- Ca₃RhIn₃Ge₂ (P6̄2m), one rhodium and one germanium atom with their lattice sites swapped, charge: 0: ML-r2SCAN formation energy of a close antisite pair 1.01 eV
- Zn₂H₆ClCuAs₇ (Pm), one chlorine and one arsenic atom with their lattice sites swapped, charge: 0: ML-r²SCAN+rVV10 formation energy of a close antisite pair 0.93 eV